Rough figures, taken from calculations and perturbed at random

{"compound": "monoclinic HfO2", "system": "single Al atom replacing Hf immediately neighbouring substitutional Ti on the Hf site", "method": "approximate HSE06", "binding energy for E_F pinned at the conduction band's bottom [eV]": -0.02}
{"compound": "2H-WS2", "space_group": "P63/mmc", "system": "C_S substitutional defect adjacent to the Mo-on-W substitution", "method": "approximate HSE06", "pair binding energy for a Fermi level at the conduction band's bottom [eV]": 0.07}
{"compound": "diamond cubic Si", "space_group": "Fd-3m", "system": "C on Si's site next to C on Si's site", "method": "approximate HSE06", "binding energy (positive if they attract) (between neutral defects) [eV]": -1.5}
{"compound": "monoclinic ZrO2", "space_group": "P21/c", "system": "first-neighbour pair formed by Al substituting for Zr and a single Al atom replacing Zr", "method": "approximate HSE06", "pair binding energy for a Fermi level at the conduction band's bottom [eV]": 0.4}
{"compound": "antiferrodistortive SrTiO3", "system": "Na on Sr's site next to a vacancy of O", "method": "approximate HSE06", "remark": "sensitive to the host's soft mode; the perfect host can distort, which the reference lacks", "binding energy in the neutral charge state [eV]": 2.81}
{"compound": "3C-SiC", "system": "nearest-neighbour configuration of an extra H atom between lattice sites and a single C vacancy", "method": "approximate HSE06", "binding energy for v_C(+1) + H_i(-1) → v_C–H_i(0) [eV]": 1.97}
{"compound": "monoclinic Ga2O3", "system": "nearest-neighbour pair of the Mg-on-Ga substitution and Mg occupying one Ga site", "method": "approximate HSE06", "energy gain upon Mg_Ga(0) + Mg_Ga(0) → Mg_Ga–Mg_Ga(0) [eV]": -0.3}
{"compound": "corundum (Al2O3)", "system": "F on O's site next to F on O's site", "method": "approximate HSE06", "neutral-state association energy [eV]": 2.3}
{"compound": "wurtzite ZnO", "space_group": "P63mc", "system": "single Na atom replacing Zn in the first coordination shell of the Li_i defect", "method": "approximate HSE06", "remark": "a level of Na_Zn may be missing", "binding energy (positive if they attract) (Fermi level at the conduction band's bottom) [eV]": 0.66}
{"compound": "HfZrO4", "space_group": "Pc", "system": "single Sr atom replacing Hf as a nearest neighbour of a single O vacancy, an ordered alloy", "method": "approximate HSE06", "energy lowering upon pairing, Sr_Hf(-2) + v_O(-2) → Sr_Hf–v_O(-4) [eV]": 0.29}
{"compound": "α-GaN", "system": "interstitial hydrogen beside substitutional carbon on the nitrogen sublattice", "method": "approximate HSE06", "stabilization energy of the pair in C_N(-1) + H_i(+1) → C_N–H_i(0) [eV]": 1.51}
{"compound": "2H-WSe2", "space_group": "P63/mmc", "system": "complex of N on the Se site and substitutional N on the Se sublattice", "method": "approximate HSE06", "binding energy (attraction positive) for N_Se(0) + N_Se(0) → N_Se–N_Se(0) [eV]": 0.5}